# Output of a DFT surrogate

## melt-quenched amorphous Se-Sb-Ge-Ta (24 at.% Sb, 10 at.% Ge and 9 at.% Ta, balance Se)
an ML model of a learned potential results
mass density (ρ): 5.12 g/cc

## melt-quenched amorphous Si-La-Y-O (cation ratio Si:La:Y = 48:39:13)
an ML model of a learned potential results
mass density (ρ): 4.47 g/cc

## melt-quenched amorphous Si-Ta-Ti-O (cation ratio Si:Ta:Ti = 49:34:17)
an ML model of a learned potential results
mass density (ρ): 4.02 g/cc

## melt-quenched amorphous Si₁₉La₁₄.₆Y₄Ti₂O₄₁.₇N₁₈.₇
an ML model of a learned potential results
mass density (ρ): 4.62 g/cc

## melt-quenched amorphous Zn-Ge-Al-O (cation ratio Zn:Ge:Al = 51:35:14)
an ML model of a learned potential results
mass density (ρ): 3.89 g/cc

## melt-quenched amorphous S-Te-Sb-Si-As (18 at.% Te, 16 at.% Sb, 10 at.% Si and 7 at.% As, balance S)
an ML model of a learned potential results
mass density (ρ): 3.65 g/cc

## melt-quenched amorphous Ta₁₅.₂Si₁₃.₄Y₅.₈Sc₁.₈O₃₈.₂N₂₅.₅
an ML model of a learned potential results
mass density (ρ): 5.77 g/cc

## melt-quenched amorphous Sb-S-Te-Si-Ga (33 at.% S, 19 at.% Te, 7 at.% Si and 4 at.% Ga, balance Sb)
an ML model of a learned potential results
mass density (ρ): 4.59 g/cc

## melt-quenched amorphous Mg-Si-O (cation ratio Mg:Si = 72:28)
an ML model of a learned potential results
mass density (ρ): 2.82 g/cc

## melt-quenched amorphous Si-Al-Sc-O (cation ratio Si:Al:Sc = 55:32:13)
an ML model of a learned potential results
mass density (ρ): 2.53 g/cc

## amorphous Si69La31 oxynitride with 38% N
an ML model of a learned potential results
mass density (ρ): 4.09 g/cc

## melt-quenched amorphous Ta₂₀.₄Mg₁₉.₆O₃₉N₂₁
an ML model of a learned potential results
mass density (ρ): 6.09 g/cc